Machine-learning estimates, not calculations

## SiC(110) (F$\bar{4}$3m) grown on orthorhombic RbO(011)
ML-estimated r2SCAN+rVV10 results
work of separation: 0.5 J/m²

## P6/mmm MgB2(0001) on Fm-3m Pt(111)
ML-estimated r2SCAN+rVV10 results
work of separation: 4.5 J/m²